Crystal  Symmetry  System  Theory  Remark  Result
face-centered cubic Ru  -  isolated In solute atom  ML-DFT (r2SCAN)  -  heat of solution from its element 0.81 eV
Rb<sub>2</sub>Se<sub>3</sub>(110)/cubic C(110) junction, coincidence cell 2  -  -  ML-r2SCAN+rVV10 with HSE06 band edges  -  valence offset (film less substrate) 0.89 eV
BiAsO<sub>3</sub>  #2  H<sub>i</sub>  ML-r2SCAN with HSE06 band edges  further charges may be stable  transition level above valence band (0/-1) 2.78 eV
Pb<sub>2</sub>Pa<sub>2</sub>O<sub>7</sub>  #9  -  ML-DFT (r2SCAN)  -  formation energy -2.88 eV per atom
melt-quenched amorphous TiO<sub>2</sub>-GeO<sub>2</sub>-SiO<sub>2</sub>-ZrO<sub>2</sub> (25 mol% GeO<sub>2</sub>, 22 mol% SiO<sub>2</sub> and 18 mol% ZrO<sub>2</sub>, balance TiO<sub>2</sub>)  -  -  ML-r2SCAN with HSE06's shift  a learned potential made the glass; this method failed a lab check  estimated Tauc gap 4.52 eV
Be2GeSiP4  I-4  Cr on Si's site  ML-hybrid DFT (HSE06)  further charges may be stable  transition level above valence band (+1/0) 0.01 eV
KGd(SO4)2·H2O  P21/c  -  ML-DFT (r2SCAN)  -  electronic permittivity by r2SCAN 2.56
SnTe3Mo10P8  P3  Mo migration by the interstitial mechanism, path: the easiest  ML-r2SCAN on a learned potential's paths  -  migration barrier 1.08 eV
Sm<sub>2</sub>O<sub>2</sub>Te(101)/hexagonal CdS(10-10) interface  -  -  ML-r2SCAN+rVV10  this method failed a lab check  work of separation 0.78 J/m²
BaMg<sub>2</sub>As<sub>2</sub>(10-11)/Sb<sub>2</sub>Te<sub>3</sub>(0001) interface  -  -  ML-r2SCAN+rVV10  this method failed a lab check  work of separation 0.40 J/m²
NaMgH<sub>9</sub>C<sub>2</sub>O<sub>10</sub>  #2  -  ML-hybrid DFT (HSE06)  -  electronic permittivity 2.19
Al0.875Ga0.125As0.9375P0.0625/In0.125Al0.875As on AlP0.9375Sb0.0625(001)  -  -  ML-HSE06 + SOC  this method failed a lab check  hole barrier from the first layer into the second -0.10 eV
Hf2RuPt  Cmcm  -  ML-DFT (r2SCAN)  -  plasma frequency 3.63 eV
MgCl<sub>2</sub>(0001)/SiO<sub>2</sub>(001) [P4<sub>1</sub>2<sub>1</sub>2] junction  -  -  ML-r2SCAN+rVV10 with HSE06 band edges  -  valence offset (film less substrate) 0.72 eV
P6/mmm HfB2(0001) on Fm-3m Cu(111), fit 3  -  -  ML-r2SCAN+rVV10  this method failed a lab check  work of separation 4.43 J/m²
Y<sub>5</sub>AgSn<sub>3</sub>  #193  -  ML-DFT (r2SCAN)  -  plasma frequency 2.10 eV